Estimated by a model fitted to DFT

In(001) on a La2O2Se(01-11) substrate
functional: estimated r2SCAN+rVV10
remark: this method failed a lab check: work of separation
work of separation (WoS): 0.56 J/m2

Sr(0001) on a DyH2(110) substrate
functional: estimated r2SCAN+rVV10
work of separation (WoS): 0.94 J/m2

Ni(001)/monoclinic tungsten trioxide-type WO3(001)
functional: estimated r2SCAN+rVV10
remark: this method failed a lab check: a work of adhesion's change between two substrates
interfacial cleavage energy: 1.16 J/m2

P63/mmc Mg(10-10) on Pm-3m MgPd(110)
functional: estimated r2SCAN+rVV10
work of separation (WoS): 1.88 J/m2

monoclinic MoO2(10-1) on a hexagonal NbN(10-10) substrate
functional: estimated r2SCAN+rVV10
work of separation (WoS): 1.64 J/m2

TaB2(10-12) on a ScSe(100) substrate
functional: estimated r2SCAN+rVV10
work of separation (WoS): 2.04 J/m2

Mo2N(001) on a SrMg2Sb2(0001) substrate
functional: estimated r2SCAN+rVV10
remark: this method failed a lab check: work of separation
work of separation (WoS): 1.36 J/m2

PtSi(011) on an Ac(111) substrate
functional: estimated r2SCAN+rVV10
work of separation (WoS): 2.83 J/m2

TiTe2(0001) on a BaAl2O4(0001) substrate
functional: estimated r2SCAN+rVV10
remark: this method failed a lab check: work of separation
work of separation (WoS): 0.36 J/m2

P63/mmc MnTe(0001) on Fm-3m Be2C(111)
functional: estimated r2SCAN+rVV10
work of separation (WoS): 0.37 J/m2

ZrNi3(10-11) on a K3Sb(10-10) substrate
functional: estimated r2SCAN+rVV10
remark: this method failed a lab check: work of separation
work of separation (WoS): 1.21 J/m2

Nb(110) on a Ta5N6(0001) substrate
functional: estimated r2SCAN+rVV10
work of separation (WoS): 2.45 J/m2